{"compound": "Sc13Ta4BeC9N6", "space_group": "P4/mmm", "method": "ML-r²SCAN", "hydrostatic bulk modulus [GPa]": 207}
{"compound": "SrP4Ir7Pd", "space_group": "#99", "method": "ML-r²SCAN", "hydrostatic bulk modulus [GPa]": 217}
{"compound": "Sn2InHf8", "space_group": "#12", "method": "ML-r²SCAN", "hydrostatic bulk modulus [GPa]": 111}
{"compound": "TiFeLiO4", "space_group": "#74", "method": "ML-r2SCAN+U", "hydrostatic bulk modulus [GPa]": 143}
{"compound": "Al2MgY3", "space_group": "#123", "method": "ML-r²SCAN", "hydrostatic bulk modulus [GPa]": 57}
{"compound": "SrGeSe2O8", "space_group": "#166", "method": "ML-r²SCAN", "hydrostatic bulk modulus [GPa]": 64}
{"compound": "CuHo2N2F2", "space_group": "#139", "method": "ML-r²SCAN", "hydrostatic bulk modulus [GPa]": 145}
{"compound": "Mn2MoO5", "space_group": "C2/c", "method": "ML-r2SCAN+U", "hydrostatic bulk modulus [GPa]": 133}
{"compound": "Pd5Ti6Ge", "space_group": "#65", "method": "ML-r²SCAN", "hydrostatic bulk modulus [GPa]": 158}
{"compound": "CuIn4Ca", "space_group": "#65", "method": "ML-r²SCAN", "hydrostatic bulk modulus [GPa]": 50}
{"compound": "MoSnSc2O8", "space_group": "#65", "method": "ML-r²SCAN", "hydrostatic bulk modulus [GPa]": 193}
{"compound": "Ir3Co3Ta2", "space_group": "#47", "method": "ML-r²SCAN", "hydrostatic bulk modulus [GPa]": 268}
{"compound": "YHfNi2As2", "space_group": "P63/mmc", "method": "ML-r²SCAN", "hydrostatic bulk modulus [GPa]": 137}
{"compound": "HfFe2Ga3", "space_group": "#71", "method": "ML-r²SCAN", "hydrostatic bulk modulus [GPa]": 120}
{"compound": "InBiAg2S4", "space_group": "#12", "method": "ML-r²SCAN", "hydrostatic bulk modulus [GPa]": 64}
{"compound": "Ga6MnU3Si5", "space_group": "#12", "method": "ML-r²SCAN", "hydrostatic bulk modulus [GPa]": 87}
{"compound": "MoNb4Ta2", "space_group": "#2", "method": "ML-r²SCAN", "hydrostatic bulk modulus [GPa]": 195}
{"compound": "PtPd2Te6", "space_group": "#162", "method": "ML-r2SCAN+rVV10", "hydrostatic bulk modulus [GPa]": 55}
{"compound": "Ir3FeThB", "space_group": "#191", "method": "ML-r²SCAN", "hydrostatic bulk modulus [GPa]": 235}
{"compound": "Al2Cr2Ge", "space_group": "#164", "method": "ML-r²SCAN", "hydrostatic bulk modulus [GPa]": 87}
{"compound": "BaPt12", "space_group": "I4/mmm", "method": "ML-r²SCAN", "hydrostatic bulk modulus [GPa]": 200}
{"compound": "Rh3V12Si", "space_group": "#47", "method": "ML-r²SCAN", "hydrostatic bulk modulus [GPa]": 228}
{"compound": "MgPdAuGa", "space_group": "F-43m", "method": "ML-r²SCAN", "hydrostatic bulk modulus [GPa]": 124}
{"compound": "HgZn3K4As4", "space_group": "#62", "method": "ML-r2SCAN+rVV10", "hydrostatic bulk modulus [GPa]": 33}